{"formula": "CaScGe", "sg": "I4/mmm", "case": "(001) surface", "xc": "ML-r²SCAN", "workfunction [eV]": 2.31}
{"formula": "hexagonal IrTa₄C₂N", "sg": "P6₃/mmc, no. 194", "case": "(10-10) slab", "xc": "ML-r²SCAN", "workfunction [eV]": 4.10}
{"formula": "trigonal Pt₁₇Ir₃Ga₁₀", "sg": "P-3m1, no. 164", "case": "(10-10) slab", "xc": "ML-r²SCAN", "workfunction [eV]": 4.95}
{"formula": "tetragonal Al₂Fe₃Mg", "sg": "P4/mmm, no. 123", "case": "(211) slab", "xc": "ML-r²SCAN", "workfunction [eV]": 4.04}